Estimates for ideal, clean interfaces

ML-r2SCAN+rVV10 gives Cu (111) in contact with W-terminated W2B (001) (remark: this method has passed no lab check, and failed one on pairs that react) a work of interfacial separation per unit area of 4.4 J/m2. ML-r2SCAN+rVV10 predicts that Cmcm ScGe2(010) on R32 Ni3Se2(10-11) has an interface separation energy of 1.9 J/m2. ML-r2SCAN+rVV10 gives Cmcm ZrSi2(010) on F-43m ZnSe(100) (remark: this method failed a lab check: work of separation) an interface separation energy of 1.8 J/m2. ML-r2SCAN+rVV10 gives face-centered cubic Ag (111) on a tetragonal TeO2 (101) substrate (remark: this method failed a lab check: work of separation) an interface separation energy of 0.7 J/m2. ML-r2SCAN+rVV10 predicts that Ga(010) on Li2O(111) (antifluorite structure) (remark: this method failed a lab check: a work of adhesion's change between two substrates) has a work of interfacial separation per unit area of 0.5 J/m2. ML-r2SCAN+rVV10 gives P6222 NbSi2(10-10) on P63/mmc Ta3AlC2(0001) an interface separation energy of 4.2 J/m2. ML-r2SCAN+rVV10 gives cubic PdCu3 (110) on a hexagonal AlN (11-20) substrate (remark: this method failed a lab check: work of separation) an interface separation energy of 2.1 J/m2. ML-r2SCAN+rVV10 predicts that hexagonal Hf (10-11) on an α-Ta (110) substrate has an interface separation energy of 4.1 J/m2. ML-r2SCAN+rVV10 gives hexagonal Cd (0001) on a hexagonal BN (0001) substrate (remark: this method failed a lab check: work of separation) an interface separation energy of 0.4 J/m2. ML-r2SCAN+rVV10 predicts that hexagonal WC (11-20) on a CsCl-type HoRh (110) substrate has an interface separation energy of 3.7 J/m2. ML-r2SCAN+rVV10 gives cubic Laves phase HfMo2 (100) on a hexagonal NiSb (10-10) substrate an interface separation energy of 3.8 J/m2. ML-r2SCAN+rVV10 predicts that cubic Fe4N (100) on a H-phase Ti2AlN (0001) substrate has an interface separation energy of 5 J/m2. ML-r2SCAN+rVV10 predicts that D03 Fe3Si (110) on an orthorhombic YGe3 (010) substrate has an interface separation energy of 3.2 J/m2. ML-r2SCAN+rVV10 gives R-3m Ti8C5(01-12) on F-43m NiMnSb(100) an interface separation energy of 3.5 J/m2. ML-r2SCAN+rVV10 gives orthorhombic ZrSi (001) on a hexagonal Pm (0001) substrate an interface separation energy of 2.5 J/m2. ML-r2SCAN+rVV10 gives Pm-3m ZrRh3(110) on Pmc21 InGaN2(010) [wurtzite (10-10)] (remark: this method failed a lab check: work of separation) an interface separation energy of 3.3 J/m2.